Estimated by a model fitted to DFT

When cubic LaMg2(100) with a L12 ScRh3(100) overlayer is calculated with surrogate r2SCAN+rVV10, the interfacial work of separation is 3.9 J/m^2.

When monoclinic LaTaO4(001) with an orthorhombic P(010) overlayer is calculated with surrogate r2SCAN+rVV10, the interfacial work of separation is 0.48 J/m^2.